Estimated by a model fitted to DFT

Task: estimate the ML-estimated HSE06 result for Zn on the Si sublattice with Ge on the Si sublattice as its nearest neighbour in β-Si3N4 in P63/m.
Answer: binding energy (attraction positive) for Ge_Si(0) + Zn_Si(0) → Ge_Si–Zn_Si(0) 0.08 eV

Q: What does estimated HSE06 give for the In_Si-Pd_Si complex in diamond cubic Si?
A: The reaction energy gain for In_Si(-1) + Pd_Si(+1) → In_Si–Pd_Si(0) is 0.99 eV.

Task: estimate the ML-predicted HSE06 result for the Hf monovacancy paired with a single Te atom replacing O at nearest-neighbour distance in zircon-type HfSiO4.
Answer: energy lowering upon pairing, Te_O(0) + v_Hf(-2) → Te_O–v_Hf(-2) 5.43 eV

Task: estimate the ML-estimated HSE06 result for the nearest-neighbour pair of the Cl_i defect and As occupying one Ge site in rutile GeO2 (remark: shallow levels aren't counted).
Answer: E(0/-2) − E_VBM 3.7 eV

Task: estimate the ML-HSE06 result for beryllium on the titanium site next to an oxygen interstitial in anatase TiO2 in I41/amd.
Answer: charge-conserving binding energy for Be_Ti(-2) + O_i(-2) → Be_Ti–O_i(-4) 0.13 eV

Task: estimate the ML-predicted HSE06 result for the 1NN complex of O at a site normally held by N with the Hf_Ga substitutional defect in wurtzite GaN in P63mc.
Answer: binding energy in the neutral charge state -0.25 eV

Q: What does ML-HSE06 give for substitutional Fe on the Al sublattice beside C in place of one N atom in wurtzite AlN in P63mc?
A: The binding energy (positive if they attract) (C_N(+1) + Fe_Al(0) → C_N–Fe_Al(+1)) is 0.87 eV.

Task: estimate the ML-HSE06 result for a nearest-neighbor pair of a F_i interstitial and zinc on the carbon site in 4H-SiC.
Answer: binding energy (positive if they attract) (Zn_C(+1) + F_i(+1) → Zn_C–F_i(+2)) 1.52 eV

Q: What does ML-estimated HSE06 give for the C_F-C_F complex in fluorite CaF2?
A: The binding energy (positive if they attract) (C_F(0) + C_F(0) → C_F–C_F(0)) is 5.19 eV.

Q: What does ML-HSE06 give for La on the In sublattice with Ti on the In sublattice as its nearest neighbour in ZB InP?
A: The complex binding energy, La_In(0) + Ti_In(0) → La_In–Ti_In(0) is 0.09 eV.

Q: What does surrogate HSE06 give for Al at a site normally held by Hf adjacent to the P-on-Hf substitution in monoclinic HfO2?
A: The complex binding energy for total charge -4 is -0.09 eV.

Q: What does surrogate HSE06 give for a complex of substitutional N on the C sublattice and an extra, interstitial Fe atom in C in Fd-3m?
A: The binding energy evaluated at the conduction band's bottom is 2.28 eV.

Task: estimate the ML-estimated HSE06 result for the Na_Zn-Re_Zn complex in wurtzite ZnO (remark: shallow levels aren't counted).
Answer: E(+1/0) − E_VBM 2.38 eV

Task: estimate the ML-estimated HSE06 result for a N atom occupying an O site next to a Ta atom occupying an Al site in θ-Al2O3 (remark: shallow levels aren't counted).
Answer: (+3/+2) level measured from the valence band maximum 0.14 eV

Q: What does ML-estimated HSE06 give for Sc_Be bound to a nearest-neighbour Be vacancy, q = -1 in wurtzite BeO?
A: The hopping barrier for long-range diffusion is 2.77 eV.

Q: What does surrogate HSE06 give for Sc on Y's site next to a vacancy of O in bixbyite Y2O3?
A: The binding energy for Sc_Y(-1) + v_O(-1) → Sc_Y–v_O(-2) is 0.09 eV.

Task: estimate the ML-HSE06 result for a fluorine interstitial paired with a vanadium interstitial in cuprite (red copper oxide).
Answer: binding energy (positive if they attract) (F_i(-1) + vanadium_i(+2) → F_i–vanadium_i(+1)) 1.49 eV

Q: What does ML-estimated HSE06 give for the Ga_W-Ni_i complex in bulk 2H-WS2?
A: The reaction energy gain for Ga_W(-1) + Ni_i(+1) → Ga_W–Ni_i(0) is 0.87 eV.

Q: What does ML-estimated HSE06 give for the Al_Si-H_i pair in SiGe, ordered as zinc blende (the real alloy is random)?
A: The Fermi-level-dependent binding energy at mid-gap is 0.58 eV.

Q: What does ML-HSE06 give for a nearest-neighbor pair of interstitial nitrogen and an Y_Hf substitution in Hf0.5Zr0.5O2 in hafnia's polar orthorhombic form, with Hf and Zr in alternate (001) planes?
A: The binding energy associated with Y_Hf(-1) + N_i(+3) → Y_Hf–N_i(+2) is 0.79 eV.

Q: What does ML-estimated HSE06 give for the Na_i defect as a nearest neighbour of Mo occupying one Ga site in beta-Ga2O3 in C2/m?
A: The binding energy in the neutral charge state is 0.09 eV.

Q: What does surrogate HSE give for a C interstitial defect adjacent to a vanadium interstitial defect in Si2N2O (disilicon dinitride oxide) in Cmc21?
A: The pair binding energy for C_i^{0} + vanadium_i^{0} → (C_i-vanadium_i)^{0} (energy cost of separating the pair) is 3.19 eV.

Q: What does ML-HSE06 give for a nearest-neighbor pair of a Mn_Ti substitution and Cd replacing a Sr atom in tetragonal SrTiO3 (remark: shallow levels aren't counted)?
A: The location of ε(+2/+1) above the valence band edge is 0.54 eV.

Q: What does surrogate HSE06 give for an extra Mn atom between lattice sites in the first coordination shell of an interstitial O atom in zinc-blende GaAs (remark: shallow levels aren't counted)?
A: The transition level for +2/+1 relative to the VBM is 0.25 eV.